formula & space group & system & theory & remark & result \\
\hline
interface between MoB and Si(110), with Ge segregation & - & - & ML-r2SCAN with HSE06 band edges & this method failed a lab check & n-type Schottky barrier 0.49 eV \\
CuHg2AlS4 & I-4 & (110) surface, from the bulk band edges & ML-HSE06 & - & ionisation energy 6.21 eV \\
monoclinic Cd₂ZnPSCl & Cc & - & ML-r2SCAN & - & m_e* 0.209 m_e \\
tetragonal Lu₂F₃ & P4₂/mcm & (111)-oriented surface & an ML model of the study of adsorption in HSE06+D4 (starting from r2SCAN's structures) & - & HSE06-D4 E_ad of H -0.86 eV \\